Neural-network predictions for materials that may not exist (not calculations)

CsAlTe2 (space group C2/m), (110) surface, from the bulk band edges by ML-r2SCAN+rVV10 → valence band maximum below the vacuum level 4.07 eV
tetragonal NbO5As (space group #85), arsenic vacancy by ML-r2SCAN with HSE06 band edges (remark: further charges may be stable) → (−/0) thermodynamic transition level above the valence band edge 2.58 eV
PtPb2Bi2 (space group P4bm) by ML-r2SCAN+rVV10 → Drude plasma energy ħΩ_p 3.91 eV
Fm-3m Na2S(110) on P42/mnm ZnF2(100) by ML-r2SCAN+rVV10 with HSE06 band edges → valence band offset ΔEv (positive if lower in ZnF2) 2.84 eV